Machine-learning estimates, not calculations

## HfO2, Fe atom at an interstitial site with charge +1, polar orthorhombic
surrogate r2SCAN results
energy barrier for diffusion (excluding formation): 2.07 eV

## BAs, Ti(i) [+2], zinc-blende
surrogate HSE06 results
activation energy for migration: 1.83 eV